Estimates for ideal, clean interfaces

Within estimated r2SCAN+rVV10, the RbTbS2(10-14)/TiNiSn(110) interface is found to have a work of separation per unit area of 1.25 J m-2. Within estimated r2SCAN+rVV10, P63/mmc Cr2AlC(0001) on P4/nmm LaCuOSe(101) (remark: this method failed a lab check: work of separation) is found to have a work of separation per unit area of 2.21 J m-2.